Surrogate-model predictions for possibly hypothetical materials:

* Hf₂Zn₂BiN₁₃ (hafnium zinc bismuth nitride) in Fmm2, No. 42: ML-r²SCAN static relative permittivity 14
* Zn₂GeS₄ in Pmn2₁, No. 31: ML-r2SCAN and HSE06 static relative permittivity 8
* SrMnCd₃Te₄S in I4̄, No. 82: ML-r2SCAN+rVV10 and HSE06 static relative permittivity 11
* Na4Li2Co3F12 in P21/c: ML-r2SCAN+U and HSE06 static relative permittivity 8
* Sr₃CaMn₂P₄O₁₆ in P2₁/c, No. 14: ML-r2SCAN+U and HSE06 static relative permittivity 10
* TlInTe₂ (thallium indium telluride) in Pmma, No. 51: ML-r2SCAN and r2SCAN+rVV10 static relative permittivity 30
* Sn₇Zr₃O₂₀ (tin zirconium oxide) in Cmmm, No. 65: ML-r²SCAN static relative permittivity 15
* FeTi₄Ge₂TaO₁₆ in C2/m, No. 12: ML-r2SCAN+U, with PBEsol+U's ε∞ static relative permittivity 65
* Sr₉PaMo₇N₂₄ (strontium protactinium molybdenum nitride) in P1, No. 1: ML-r²SCAN static relative permittivity 19
* Tl₂MgHfO₆ (thallium magnesium hafnium oxide) in P2₁/c, No. 14: ML-HSE06 static relative permittivity 26
* Sr₂TeSe in R3m, No. 160: ML-r2SCAN and r2SCAN+rVV10 static relative permittivity 10
* Ba₂Nb₂O₇ (barium niobium oxide) in Cmc2₁, No. 36: ML-r²SCAN static relative permittivity 56
* Cu₁₆Si₈Sn₃PoSe₁₆S₁₃ in P6₃/mcm, No. 193: ML-r2SCAN and r2SCAN+rVV10 static relative permittivity 12
* CaSb₂S₄ in Pnma, No. 62: ML-r²SCAN static relative permittivity 41
* NiLu₂O₄ (nickel lutetium oxide) in Fd3̄m, No. 227: ML-r²SCAN static relative permittivity 15
* CaSi₂Ni₃AuO₁₀ in P1, No. 1: ML-r2SCAN+U and HSE06 static relative permittivity 10
* BaGa2O4 in P63: ML-HSE06 static relative permittivity 12
* AgBrO₄·H₂O in P1̄, No. 2: ML-r2SCAN and HSE06 static relative permittivity 7
* Nb₄Ir₅Sb₅ (niobium iridium antimonide) in Cmcm, No. 63: ML-r²SCAN static relative permittivity 27
* LaAg(SeO₄)₂ in P1̄, No. 2: ML-r²SCAN static relative permittivity 12
* Na₃MgCo₂O₆ (sodium magnesium cobalt oxide) in C2, No. 5: ML-r2SCAN+U and HSE06 static relative permittivity 9
* Na₂SeO₄ in Fddd, No. 70: ML-r2SCANh static relative permittivity 5.7
* AgZn₂InTe₄ (silver zinc indium telluride) in I4̄2m, No. 121: ML-r2SCAN and r2SCAN+rVV10 static relative permittivity 11
* CuAlTe₂ (copper aluminum telluride) in I4̄2d, No. 122: ML-HSE06+D3 static relative permittivity 9
* YRhTiO₅ (yttrium rhodium titanium oxide) in P2₁/c, No. 14: ML-HSE06 static relative permittivity 21
* Ag₄ZrS₄ (silver zirconium sulfide) in I4̄2m, No. 121: ML-r2SCAN and r2SCAN+rVV10 static relative permittivity 8
* FrBaY2Lu3F18 in P-3m1: ML-r²SCAN static relative permittivity 9
* MgTi₂V₂O₁₀ (magnesium titanium vanadium oxide) in Pbam, No. 55: ML-r2SCAN+U, with HSE06's ε∞ static relative permittivity 30
* Li₃AlF₆ (lithium aluminum fluoride) in R3̄, No. 148: ML-r²SCAN static relative permittivity 7
* Sr2InNbO6 in P21/c: ML-r²SCAN static relative permittivity 25
* RaSi₂Fe₂O₈ in Pnma, No. 62: ML-r²SCAN static relative permittivity 9
* TmPO₄ in P1̄, No. 2: ML-r²SCAN static relative permittivity 9